Surrogate-model predictions

{"compound": "HfO2", "space_group": "Pca21", "system": "interstitial As atom carrying total charge +1, polar orthorhombic", "method": "surrogate r2SCAN", "rate-limiting migration barrier [eV]": 1.28}